# Predictions of a model fitted to DFT for known or invented materials

Calculations on the (0001) surface of Y4MgAl2Zn in R-3m with ML-r2SCAN yield a surface energy of 1.23 J/m2.
With ML-HSE06 + spin-orbit coupling, we obtain for the Al0.5625In0.4375As/In0.125Al0.5625Ga0.3125As0.375Sb0.625 heterojunction on MgSe(001) (remark: this method failed a lab check) a hole barrier from the first layer into the second of -0.66 eV.
Calculations on Ti5Rh4Pt in P4/mmm with ML-HSE06 yield a predicted band gap of 0.00 eV.
With ML-PBEsol, we obtain for Sc3Mn3N5 in C2/m an energy of formation of -1.21 eV/atom.
With ML-HSE06 + spin-orbit coupling, we obtain for the Ga0.5In0.5As/MgS0.625Se0.0625Te0.3125 heterojunction on In0.9375Al0.0625As(110) (remark: this method failed a lab check) a hole barrier from the first layer into the second of 1.14 eV.
Calculations on Y11Zn2Co4Ag2 in C2/m with ML-r2SCAN yield an energy of formation of -0.14 eV/atom.
Calculations on YbSc3(BO3)4 in P-1 with ML-r2SCAN (remark: without LO-TO splitting) yield a top optical phonon of 1335 cm-1.
With ML-r2SCAN, we obtain for Na15Tb2Ti2Au3O16(111) surface in P2/m a surface energy of 0.66 J/m2.
Calculations on Ba2Sr2AlInF14 in P4/mbm with ML-r2SCAN yield a hole mass of 12.5 m_e.
Calculations on P4/nmm TbTeF(001) with a P6_3/mmc Sm(0001) overlayer with ML-r2SCAN+rVV10 (remark: this method failed a lab check) yield a work of separation of 1.44 J/m².
With ML-r2SCAN, we obtain for Na3Ti8B18 in P-6m2 an energy of formation of -0.84 eV/atom.
Calculations on an I-42d ZnSnAs2(110)/R3m InGaZnO4(11-20) heterostructure with ML-r2SCAN+rVV10 with HSE06 band edges yield a valence offset (film less substrate) of 2.43 eV.
Calculations on the (211) surface of PrAlO3 in Imma (from the bulk band edges) with ML-HSE06 (remark: 4f levels left out) yield an ionization energy of 7.53 eV.
With ML-r2SCAN+rVV10 with HSE06 band edges, we obtain for P63/mmc MoTe2(0001) on P-43m Cu3TaSe4(100) a valence offset (film less substrate) of -0.02 eV.
Calculations on ZnScN(112) surface in P4/nmm with ML-r2SCAN yield a work function of 3.15 eV.
Calculations on Fm-3m ThSe(100) with a P4/nmm ZrSiS(001) overlayer with ML-r2SCAN+rVV10 (remark: this method failed a lab check) yield a work of separation of 1.19 J/m².
With ML-r2SCAN, we obtain for amorphous Zn14.5Sn13.7Ga12O59.8 (remark: a learned potential made the glass) a static dielectric constant of 13.7.
Calculations on KCuHfSe3 in Cmcm with ML-r2SCAN and r2SCAN+rVV10 yield a static permittivity of 36.7.
Calculations on Ga2TiO5(110) surface in Cmc2_1 (from the bulk band edges) with ML-r2SCAN yield an ionization energy of 7.27 eV.
Calculations on interstitial H (H_i) in Cu2HfTe2Se in C2/m (under the most favorable growth conditions for the defect) with ML-r2SCAN with HSE06 band edges (remark: further charges may be stable) yield a formation energy with Fermi level in mid gap of 1.66 eV.
With ML-r2SCAN with HSE06's shift, we obtain for amorphous B55Si37Li8 oxide (remark: a learned potential made the glass; this method failed a lab check) a predicted Tauc gap of 7.91 eV.
With ML-r2SCAN, we obtain for the Zn_Cu–Cu_Zn double antisite in CuZn in C2/m (charge: 0) an energy to exchange two nearby atoms of 0.20 eV.
Calculations on a-(SiO2)0.901(B2O3)0.06(Ta2O5)0.038 with ML-r2SCAN+rVV10 (remark: a learned potential made the glass) yield a density of 2.54 g/cm³.
Calculations on β-Al0.75In0.25GaO3/β-Al0.75In0.5Ga0.75O3 on β-Al1.5In0.5O3(001) with an ML model of a dielectric-dependent hybrid + spin-orbit coupling (remark: this method failed a lab check) yield a hole barrier from the first layer into the second of -0.14 eV.